Surrogate-model predictions

AlN, Mn-S pair (Mn_Al–S_N)
functional: ML-predicted DFT-HSE06
remark: shallow levels aren't counted
(+/2+) defect level above the top of the valence band: 0.62 eV

anatase TiO2 [I41/amd, no. 141], Cu-O pair (Cu_i–O_i)
functional: estimated DFT-HSE06
remark: shallow levels aren't counted
(-/+) defect level above the top of the valence band: 2.7 eV